Q: What does ML-r2SCAN with HSE06 band edges give for a substitutional Tb impurity at the Cd site in Ag4CdSi2S7 (Cc) (under the most favorable growth conditions for the defect) (remark: further charges may be stable)?
A: The formation energy with the Fermi level at midgap is 1.1 eV.